Learned estimates of DFT results (not first-principles results).

[ML-r²SCAN+rVV10] R3m InSe(0001) on I41/a SrMoO4(101): interface dipole = 0.2 eV
[ML-r²SCAN + spin-orbit coupling] O32H36Br2N4 in P-1: valence spin splitting = 0.0 meV